Machine-learning estimates for materials that may not exist

Cl₂AsO₆(001) surface [P2₁/c]; ML-r²SCAN; ionization potential (IP) 8.22 eV
Y₂C(0001)/Mo(110) junction; ML-r2SCAN+rVV10 (remark: this method failed a lab check); work of separation W_sep 3.08 J m-2
Mg₃CdTe₄ [P-4m2], nitrogen substitutional on tellurium (NTe), defect formation energy minimized over growth conditions; ML-r2SCAN+rVV10 with HSE06 band edges (remark: further charges may be stable); formation energy for E_F in the middle of the band gap 1.66 eV
C₁₂H₁₂FNO₃ [P-1]; ML-r2SCAN+rVV10; electron effective mass 7.6 m_e
amorphous Al-Si-Hf-O (cation ratio Al:Si:Hf = 68:20:12); ML-r2SCAN+rVV10 (remark: a learned potential made the glass); Young's modulus 135 GPa
NbAgPdGa [Pmmm]; ML-r²SCAN; shear modulus 54 GPa
AgHg₂InS₄ [Cm], strontium substitutional on indium (SrIn); an ML model of the study of a defect (r2SCAN+rVV10, against HSE06's band edges) (remark: further charges may be stable); formation energy of the defect with the Fermi level at mid-gap, under growth conditions that favour it 1.30 eV
a-In₀.₇Ti₀.₃OP₀.₄₃/4H-SiC interface; ML-r2SCAN with hybrid band edges (remark: a learned potential made the glass; this method failed a lab check); CBO (In₀.₇Ti₀.₃O₁P₀.₄₃ relative to 4H-SiC) -0.83 eV
K₀.₅Na₀.₅Nb₀.₅Sb₀.₅O₃/Sr₀.₅Pb₀.₅Zr₀.₅Ti₀.₅O₃ heterojunction, pseudomorphic on La₀.₅Y₀.₅ScO₃(001); an ML model of a dielectric-dependent hybrid + SOC (remark: this method failed a lab check); conduction-band offset (Sr₀.₅Pb₀.₅Zr₀.₅Ti₀.₅O₃ minus K₀.₅Na₀.₅Nb₀.₅Sb₀.₅O₃) 0.19 eV
LaTa3O9 [Pnma], P on O's site, in the growth that favours it most; ML-r2SCAN with HSE06 band edges (remark: further charges may be stable); formation energy for E_F in the middle of the band gap 0.94 eV
RbLi₆TaO₆(0001) surface [R-3m]; ML-r²SCAN; ionization potential (IP) 2.57 eV
amorphous S22Ge15Te57Se6; ML-r2SCAN+D3 (remark: a learned potential made the glass); predicted E_gap (excl. tail states) 1.14 eV
amorphous In-Hf-Nb-W-O (cation ratio In:Hf:Nb:W = 38:32:19:11); ML-r²SCAN (remark: a learned potential made the glass); static dielectric constant ε_0 17.8
PbCoGeO₄ [P6₃]; ML-r2SCAN+U; K_0 42.5 GPa
CaZr₂O₅(011) surface [C2/c], from the bulk band edges; ML-r²SCAN; ionization potential (IP) 6.41 eV
CdTe/Hg₀.₁₂₅Cd₀.₈₇₅Se₀.₀₆₂₅Te₀.₉₃₇₅ heterojunction, pseudomorphic on CdS₀.₂₅Te₀.₇₅(001); ML-HSE06 + SOC (remark: this method failed a lab check); conduction-band offset (Hg₀.₁₂₅Cd₀.₈₇₅Se₀.₀₆₂₅Te₀.₉₃₇₅ minus CdTe) -0.25 eV
crystalline Zr3AlC4 on amorphous HfSiO4; ML-r²SCAN (remark: a learned potential made the glass; this method failed a lab check); Φ_m,eff 3.85 eV
InSnBi [I4mm]; ML-rev-vdW-DF2; predicted E_gap 0.00 eV
amorphous Si₃₁.₅Al₁₂.₃O₅.₆N₅₀.₆; ML-r²SCAN (remark: a learned potential made the glass); static dielectric constant ε_0 9.0
Ba₂YInSe₅ [Cmc2₁], antisite barium on the yttrium sublattice (BaY); ML-HSE (remark: further charges may be stable); trap level E_t − E_v (+1/0) 0.19 eV
Fm-3m NiSi2(111) on Fm-3m Au(100), fit 4; ML-r2SCAN+rVV10 (remark: this method failed a lab check); work of separation W_sep 2.40 J m-2
NaZnSnSb [P6₁]; ML-r²SCAN (remark: without LO-TO splitting); highest phonon wavenumber at q = 0 (without LO–TO splitting) 198 cm-1
C₁₂H₁₆O₂(010) surface [P2₁/c]; ML-r²SCAN; surface energy per unit area 0.05 J m-2
Nb₂AlC on a β-Ga₂O₃(100) substrate; ML-r2SCAN with HSE06 band edges (remark: this method failed a lab check); n-type Schottky barrier 0.15 eV
amorphous Te₂₉.₅B₆.₉O₅₂.₂N₁₁.₄; ML-r2SCAN with HSE06's shift (remark: a learned potential made the glass; this method failed a lab check); predicted Tauc band gap 3.18 eV
monolayer ZrNCl on Cd(0001); ML-r2SCAN+rVV10 with HSE06 band edges (remark: this method failed a lab check); n-type Schottky barrier 0.12 eV
CaNb₂O₄(011)/ZnO(11-20) junction; ML-r2SCAN+rVV10 (remark: this method failed a lab check); work of separation W_sep 1.58 J m-2
HfAlSi₂C₃N(11-20) surface [P3m1]; ML-r²SCAN; ionization potential (IP) 4.68 eV
amorphous silicon-arsenic-antimony-sulfur (9 at.% Si, 20 at.% As, 17 at.% Sb and 54 at.% S); ML-r2SCAN+D3 (remark: a learned potential made the glass); predicted E_gap (excl. tail states) 2.00 eV
Ti₇WC₈(110) surface [Pmc2₁]; ML-r²SCAN; electron work function 3.87 eV
YZrAl₂(112) surface [Pmmm]; ML-r²SCAN; surface energy per unit area 1.39 J m-2
Ti₁₀SbN₂ [Cmcm], neutral antimony monovacancy (VSb), μ_Sb at the Sb-rich limit; ML-r²SCAN; E_form 4.01 eV